Approximate values: calculated results with some random noise added.

Note that the approximate r2SCAN strongest segregation energy for Si solute in Rh at 700 K is about -1.2 eV.
The approximate r2SCAN result for the shift in band alignment of In0.5Al0.5As with respect to In0.5Ga0.5As of Bi in place of As at the interface of In0.5Al0.5As on In0.5Ga0.5As(001) (0.72×10¹⁴ per cm²) is 0.0 eV.
If approximate r2SCAN+rVV10 with HSE06 band edges is used for MoSTe/MoSe2 bilayer, the resulting ΔEc (MoSTe relative to MoSe2) is about 0.41 eV.
This section concerns Br migration by the interstitial mechanism in Cu2O (Pn-3m, cuprite, charge -1) (remark: The lowest form's or the saddle's largest moves, in the smaller cell and then in HSE06, add up to over 0.8 Å, so HSE06's value is less sure), whose energy barrier for three-dimensional migration in approximate r2SCAN is 0.26 eV.
The table lists the approximate r2SCAN grain boundary segregation free energy for Ni solute in Al at 500 K as about -0.5 eV.
If approximate r2SCAN is used for diffusion of the Ag_Mo-v_Mo complex in bcc Mo (Im-3m), the resulting solute-vacancy binding energy (positive when binding is favorable) is 0.6 eV.
Method: approximate r2SCAN; property: E_mig along [0 0 1]; structure: platinum diffusing interstitially in orthorhombic Si2N2O (Cmc21, charge state 0); value: about 0.05 eV.
The approximate HSE06 number for the shift in band alignment of In0.5Ga0.5P with respect to GaAs of Bi in place of As or P at the interface of In0.5Ga0.5P on GaAs(001) (1.56×10¹⁴ per cm²) is about -0.03 eV.
With exchange and correlation described by approximate r2SCAN, the Q (diffusion) for diffusion of the Ge_Ir-v_Ir complex in fcc Ir (Fm-3m) is about 3.71 eV.
Based on approximate r2SCAN (VASP, relaxed), the ΦBn shift for Ga for Si in plane 3 (site 1, with 3 Ge and 1 Si as neighbours) at a contact of amorphous Ti0.50(Si,Ge)0.50 on Si0.5Ge0.5, sample 17 is estimated at about 0.54 eV.
Going by approximate HSE06, the substitutional impurity energy in the second atomic plane of silicon, referenced to the principal interface site for interstitial Br at the Ge/Si(111) interface (1.95 x 10^14 cm^-2) (remark: another sort of site lies lower) should be about -0.7 eV.
